Approximate values from a learned model for real and hypothetical materials (not simulated directly).

Crystal & Symmetry & System & Functional & Remark & Result \\
\hline
C11H10ClN3Cu & P-1 & - & ML-r2SCAN+rVV10 & - & hole mass 19.5 m_e \\
Cm InGa3N4(010) [wurtzite (11-20)] on F-43m ScNiSb(110) & - & - & ML-r2SCAN+rVV10 with HSE06 band edges & - & valence offset (film less substrate) -1.81 eV \\
Sr5O2(AsO4)2 & P42_12, #90 & (100) facet & ML-r2SCAN meta-GGA & - & surface energy 0.73 J/m2 \\
β-AlxIn1−xGaO3 (x = 0.5)/β-Ga2O3, strained to β-Al0.75In0.5Ga0.75O3 (−201) & - & - & an ML model of a dielectric-dependent hybrid + spin-orbit coupling & this method failed a lab check & electron barrier from the first layer into the second -0.25 eV \\
AlAsSe3 & C2/m, #12 & antimony substitutional on selenium, optimal growth conditions for forming the defect & ML-r2SCAN+rVV10 with HSE06 band edges & further charges may be stable & formation energy with Fermi level in mid gap 1.33 eV \\
Zn0.3125Cd0.125Mg0.5625S0.4375Se0.5625/InxAl1−xP (x = 0.5625), strained to AlP0.3125Sb0.6875 (001) & - & - & ML-HSE06 + spin-orbit coupling & this method failed a lab check & electron barrier from the first layer into the second -0.06 eV \\
amorphous silicon tantalum lanthanum oxynitride (Ta/(Si+Ta+La) = 0.32, La/(Si+Ta+La) = 0.11, N/(N+O) = 0.07) & - & - & an ML model of a learned potential & - & density 4.41 g/cm³ \\
MgCdSn2As4 & I-4, #82 & lithium substitutional on magnesium & ML-r2SCAN+rVV10 with HSE06 band edges & further charges may be stable & transition level above valence band (0/-1) 0.01 eV \\
Cu2P3O9 & C2/m, #12 & - & ML-r2SCAN+U & - & plasma frequency 0.58 eV \\
CsAlWSn2N5 & P3m1, #156 & - & ML-r2SCAN+rVV10 & - & estimated band gap 0.00 eV \\
YCu(SO4)(OH)3 & Pnma & - & ML-r2SCAN+U & - & shear modulus 38.5 GPa \\
Sc6Zr21C26 & Fm-3m, #225 & - & ML-r2SCAN meta-GGA & - & estimated band gap 0.00 eV \\